These calculated values have been blurred a little, so none is exact.

The valence offset (film less substrate) that approximate r2SCAN+rVV10 with HSE06 band edges assigns to the rhombohedral InF3 (0001)/SiO2 (101) (P4_12_12) heterojunction is -2.7 eV.
At the approximate DFT (r2SCAN) level, the binding energy (positive if they attract) (C_O(+2) + Y_Zr(-1) → C_O–Y_Zr(+1)) for the Y(Zr)-C(O) associate in monoclinic ordered Hf0.5Zr0.5O2 (Pc, No. 7, ordered alloy) is about 0.60 eV.
The approximate r2SCAN (VASP, unrelaxed) value of the shift of the electron barrier for Sn for Si in plane 4 (site 2, with 4 Si as neighbours) at a contact of amorphous Ti0.50Si0.50 on Si, sample 11 is about -0.02 eV.
The entry for the Sr(Hf)-Sc(Hf) associate in monoclinic ordered Hf0.5Zr0.5O2 (Pc, No. 7, ordered alloy) records the approximate hybrid DFT (HSE06) binding energy (positive if they attract) (between neutral defects) as 0.69 eV.
Property: hole barrier from the lower sheet into the upper; system: a bilayer with PbBi2Te4 on top of WSi2N4 (remark: this method failed a lab check: barrier for holes); approximate r2SCAN+rVV10 with HSE06 band edges value: about -0.15 eV.
Our approximate DFT (r2SCAN) estimate of the solute-vacancy binding energy (positive if they attract) for Mo migration by the vacancy mechanism in Ir (Fm-3m, fcc, on Ir's site, paired with a vacancy of Ir) is about -0.13 eV.
When a (10-15) grain boundary in ruthenium with carbon filling interstices 1 and 3 and oxygen replacing the host atom at the crowded site is treated with approximate HSE06 (Ansatz, on a learned potential's structure, coarse mesh), the segregation energy per defect is about -1.36 eV.
The approximate DFT (r2SCAN) value of the upper bound on the migration barrier (in all three dimensions) for O migration by the interstitial mechanism in GaN (P63mc, wurtzite, charge 0) is 1.8 eV.
Question: For the H(i)-Ge(Y) associate in bixbyite Y2O3, what is the binding energy (positive if they attract) (between neutral defects) in approximate hybrid DFT (HSE06)? Answer: about 3.14 eV.
In this work, the electron barrier from the lower sheet into the upper for a bilayer with Sb2Te2Se on top of In2Se3-tet at the approximate r2SCAN+rVV10 with HSE06 band edges level is about -0.8 eV.
The table lists the approximate DFT (r2SCAN) segregation energy (from the interior of Si0.75Ge0.25) for substitutional Se on Ge or Si sites at the Si/Si0.75Ge0.25(001) heterointerface (0.83·10¹⁴ at./cm²) (remark: the alloy is an ordered stand-in) as about 0.10 eV.
Q: What is the approximate hybrid DFT (HSE06) binding energy (positive if they attract) (N_O(+1) + Si_Sc(+1) → N_O–Si_Sc(+2)) for the Si(Sc)-N(O) associate in cubic Sc2O3 (Ia-3, No. 206)? A: 0.7 eV.
We report the approximate DFT (r2SCAN) segregation energy at the deepest site for Li solute in Ti at 550 K as about -0.1 eV.
For reference, the approximate hybrid DFT (HSE06) migration barrier (in all three dimensions) for Ar migration by the interstitial mechanism in ZnS (F-43m, zinc-blende, charge 0) (remark: The lowest form's or the saddle's largest moves, in the smaller cell and then in HSE06, add up to over 0.8 Å, so HSE06's value is less sure) is about 0.01 eV.
If approximate r2SCAN (VASP, relaxed) is used for S_Ge at the a-Ti0.50(Si,Ge)0.50/Si0.5Ge0.5 contact (plane 3, site 8, 2 Ge + 2 Si neighbours, wide sample 7), the resulting shift of the electron barrier is -0.30 eV.
